Q: What does ML-r2SCAN meta-GGA give for orthorhombic VAuCs₂O₄(110) in No. 31?
A: The surface energy is 0.19 J/m².

Task: estimate the ML-r2SCAN meta-GGA result for triclinic K₁₆P₈O₂₁(1̄11) in No. 1.
Answer: surface energy 0.28 J/m²